Formula & Method & Remark & Work of separation per unit area [J m-2] \\
\hline
ZrN(100)/Al(111) interface & ML-r2SCAN+rVV10 & this method failed a lab check & 1.71 \\